compound & space group & case & functional & remark & result \\
\hline
Mn$_3$Ga$_2$TiP$_6$O$_{24}$ & #1 & - & ML-r2SCAN+U & - & 13 component of the elastic stiffness tensor in Voigt notation 95 GPa \\
BeSe & #186 & - & ML-r2SCAN & - & highest piezoelectric harvester figure of merit 0.83 GPa \\
IrLiNaF$_6$ & #163 & (0001) surface, from the bulk band edges & ML-HSE06 & - & conduction band minimum below the vacuum level 5.83 eV \\
Ba6IrCu2 & P-62m & - & ML-r2SCAN+rVV10 & - & magnetization 0.017 T \\
DyVSe4 & P4/nbm & - & ML-HSE06 & 4f levels left out & estimated smallest direct gap 1.19 eV \\
Cu2C3S3 & P-1 & (011) surface & ML-r2SCAN & - & mean of the two principal surface stresses (tension positive) 0.06 N/m \\
Y3Mn2PdGa3 & P-62m & - & ML-r2SCAN & - & wavelength of the dip in R(λ) 488 nm \\
KLiSrBr4 & P21/m & - & ML-r2SCAN+rVV10 shifted to the HSE06 gap & - & direct absorption edge (α = 1 μm⁻¹) 5.73 eV \\
Pa$_2$AgLiS$_6$ & #146 & - & ML-r2SCAN & - & estimated smallest direct gap 1.47 eV \\
AlNi$_2$Y$_6$ & #71 & - & ML-r2SCAN & - & DOS at the Fermi level 0.85 per eV per atom \\
Pt$_4$Ir$_2$CuZn$_4$ & #71 & - & ML-r2SCAN & - & plasma frequency along the direction where it is highest 5.24 eV \\
InZr$_3$Co$_2$ & #123 & - & ML-r2SCAN & - & interband ε$_2$ averaged over 800–2500 nm 31.3 \\
K2ZnSb(SH)S3 & P-1 & - & ML-r2SCAN+rVV10 & - & largest phonon band gap 2132 1/cm \\
IrMnAc$_2$O$_8$ & #2 & - & ML-r2SCAN+U & - & heat capacity per unit mass at constant volume and 298 K 0.287 J/(g K) \\
MgSe$_2$F$_{10}$ & #15 & - & ML-r2SCAN+rVV10 & - & Debye temperature θ$_D$ from the average phonon frequency 586 K \\
MgPtF6 & P-31c & - & ML-r2SCAN+U shifted to the HSE06 gap & - & Abbe value 45.2 \\
Al$_4$Au & #65 & - & ML-r2SCAN & - & P-wave velocity V$_P$ 4.96 km s⁻¹ \\
NbAl$_4$MgO$_8$ & #160 & - & ML-r2SCAN+U & - & electron effective mass in the ab plane 0.87 m0 \\
arsenopyrite-type RuSbS & - & Sb monovacancy (V$_{Sb}$) & ML-DD-RSH-CAM & further charges may be stable & trap depth E$_c$ − E$_t$ (1+/0) 1.01 eV \\
Cs$_2$GeOSeS & #2 & - & ML-r2SCAN+rVV10 shifted to the HSE06 gap & - & Δn at 589 nm 0.222 \\
P$_2$O$_3$Br$_4$ & #54 & - & ML-r2SCAN+rVV10 shifted to the HSE06 gap & - & direct absorption edge (α = 1 μm⁻¹) 5.03 eV \\
ScTa$_3$P$_6$O$_{24}$ & #146 & - & ML-r2SCAN & - & maximum longitudinal piezoelectric coefficient d$_{33}$* 1.5 pC/N \\
Nb$_2$TaRbO$_8$ & #1 & - & ML-r2SCAN & - & 44 component of the elastic stiffness tensor in Voigt notation 38.2 GPa \\
CaC$_2$O$_2$P$_2$ & #167 & 300 K & ML-r2SCAN & - & heat-capacity-weighted phonon–phonon linewidth in per cent of frequency 4.65 \\
SrCa3Ir4 & Pmc21 & - & ML-r2SCAN & - & incompressibility K 74 GPa \\
GaSr$_3$N$_3$ & #176 & 300 K & ML-r2SCAN & - & lattice thermal diffusivity 2.91 mm²/s \\
Bi$_4$Se$_3$O$_3$ & #26 & - & ML-r2SCAN and r2SCAN+rVV10 & - & electronic polarizability α$_e$ 41.5 Å³ per formula unit \\
Ga5Rh6Al & Pmn21 & - & ML-r2SCAN & - & plasma frequency along the direction where it is highest 5.05 eV \\
Li$_2$C$_2$O$_4$ & #14 & - & ML-r2SCAN shifted to the HSE06 gap & - & direct absorption edge (α = 10 μm⁻¹) 6.35 eV \\
Au$_4$Al$_2$YCa & #2 & - & ML-r2SCAN & - & Im ε$_{inter}$ at ħω = 0.5 eV 76 \\
ScAlP & I4/mmm & - & ML-r2SCAN+rVV10 & - & Im ε$_{inter}$ at ħω = 5 eV 11.1 \\
Ti$_2$PaThGe$_2$ & #74 & - & ML-r2SCAN & - & mass per unit volume 9.2 g cm⁻³ \\